# Neural-network predictions for materials that may not exist

Formula & Symmetry & Theory & Static dielectric constant \\
\hline
Ba2GaSiN & P21/m & ML-r2SCAN & 27.4 \\
SrMgTi$_{7}$O$_{16}$ & P1 & ML-PBE0 & 33.8 \\
Ba(S$_{2}$)$_{5}$ & P4/mcc & ML-PBEsol & 6.37 \\
MgZrTiO$_{5}$ & P2$_{1}$2$_{1}$2$_{1}$ & ML-r2SCAN and HSE06 & 22.2 \\
uranium molybdenum oxide (UMoO₆) & No. 1 & ML-r2SCAN+U & 16.2 \\
Na$_{2}$BaCa$_{2}$Ge$_{2}$Te$_{4}$Se$_{2}$ & R-3m & ML-r2SCAN+rVV10 & 47.2 \\
Ca6Sc2Al4O15 & Cc & ML-r2SCAN & 15.9 \\
CsBe(IO$_{2}$)$_{3}$ & R3 & ML-r2SCAN & 8.0 \\
ordered Ca$_{0.5}$Ba$_{0.5}$F$_{2}$ & I4/mcm & ML-r2SCAN+U and HSE06 & 9.2 \\
SrCeO$_{2}$I & Cmcm & ML-r2SCAN+U and HSE06 & 12.2 \\
Zn$_{6}$Sn$_{5}$Sb$_{12}$ & Cm & ML-r2SCANh & 16.7 \\
Mg$_{3}$NiO$_{4}$ & P-43m & ML-r2SCAN+U, with HSE06's ε∞ & 6.22 \\